Estimates, from a fitted model

Columns: ML-estimated thermal conductivity [W/(m K)]; ML-estimated volume per atom [Å³]; ML-estimated bulk modulus [GPa]; ML-estimated Debye temperature [K]
Mn₃Sn₂Te₆ 1.2 29 27.9 151
BaCo₅B₃ 8 11.8 158 455
Fe₂.₇Ni₀.₃P 5.9 11.5 171 412
rhombohedral AgPrTe₂ (R3̄m, No. 166) 0.9 30 45.4 184
KAg₉Te₅ 0.21 25 43.8 138
TiPdSb 3.1 18.4 113 255
Ca₃.₄₁Ho₀.₅₉Bi₃ 1.0 32 41.2 189
Rb3Zn2Sn2As3P2 1.1 28 31.2 219
Nb0.99Zr0.01C0.969 63 11.0 297 784
Nb₄GeTe₄ 1.2 25 56 228
BrCl₅ 1.0 29 6.7 142
YErTmLuSi₄O₁₄ 3.6 12.8 158 497
RbGdHf2O6 3.0 14.1 154 439
As₂Ga₂LiSbZn 3.1 22 54 290
RuSe₀.₈S₁.₁₇ 13 15.7 172 466
ZnSiAsP 12 20 86 393